Properties predicted by machine learning for possibly hypothetical materials (not calculations):

ML-r2SCAN predicts that MnAl3V2Cu2W (P-1) has a bare plasma frequency ω_pl of 2.18 eV.